Surrogate-model predictions

formula; space group; case; method; remark; result
monoclinic HfO2; P21/c; O_i-As_Hf pair; ML-estimated HSE06 hybrid DFT; shallow levels aren't counted; (-3/-5) CTL above the VBM 5.32 eV
4H-SiC; -; Au_Si-Al_C pair; surrogate HSE06 hybrid DFT; shallow levels aren't counted; (+2/+1) CTL above the VBM 0.21 eV
corundum (Al2O3); -; N_i-Si_Al pair; ML-predicted HSE06 hybrid DFT; shallow levels aren't counted; (+1/0) CTL above the VBM 3.08 eV
alpha-quartz SiO2; P3221; O_i-Ca_Si pair; estimated HSE06 hybrid DFT; shallow levels aren't counted; (+2/+1) CTL above the VBM 1 eV